# ML estimates for real and hypothetical materials (not first-principles results)

When W2SiS6 (C2/m) is calculated with ML-HSE06, the electronic permittivity is 9.0.
When the (116) surface of MgCd2Se3 (I-4m2) is calculated with ML-r²SCAN+rVV10, the ionization potential is 6.18 eV.
We ran ML-r²SCAN+rVV10 with HSE06 band edges on the cubic KCl(100)/β-BaCu4S3(010) heterointerface and found that its valence offset (film less substrate) is -3.93 eV.
When Sr5Cr3F19 (P1) is calculated with ML-r²SCAN+U, the mean electron mass is 14.2 electron masses.
We ran ML-r²SCAN with HSE06's shift on amorphous Hf37B30Zr20Si13 oxide (remark: a learned potential made the glass; this method failed a lab check) and found that its predicted Tauc gap is 5.57 eV.
When Rb3Gd3Ti4Po2O18 (R-3m) is calculated with ML-r2SCAN, the hole mass is 2.78 m_e.
When amorphous Te63Si19Zr15La3 oxide is calculated with ML-r²SCAN+rVV10 (remark: a learned potential made the glass), the formation energy is -1.88 eV/atom.
When the (151) surface of Nd5AgSe4 (C2/m) is calculated with ML-PBEsol, the work function is 2.93 eV.
We ran an ML model of a learned potential on amorphous Si29.3Y9.8O36.6N24.4 and found that its density is 3.39 g/cm³.
When Rb2RaTa2O7 (I4/mmm) is calculated with ML-r2SCAN, the mean electron mass is 0.51 electron masses.
We ran ML-HSE06+SOC on Hg0.5Zn0.5S0.3125Te0.6875/MgS on CdTe(110) (remark: this method failed a lab check) and found that its electron barrier from the first layer into the second is 1.08 eV.
We ran ML-r2SCAN on MnV15Co3Pd (P4/mmm) and found that its energy of formation is -0.11 eV per atom.
We ran ML-r²SCAN with HSE06's shift on amorphous GaAgTe (atomic ratio Ga:Ag:Te = 28:14:58) (remark: a learned potential made the glass; this method failed a lab check) and found that its predicted Tauc gap is 0.72 eV.
When Fm-3m Pt(111) on Pbam Bi2Al4O9(010) is calculated with ML-r²SCAN+rVV10 with HSE06 band edges (remark: this method failed a lab check), the electron barrier is 1.75 eV.
When ordered Cs0.5K0.5SbPbS3 (P2) is calculated with ML-r²SCAN+rVV10, the predicted band gap is 1.72 eV.
We ran ML-HSE06 on the (110) surface of Cs4Mo2O6S2·3H2O (C2/c) (from the bulk band edges) and found that its ionization potential is 6.24 eV.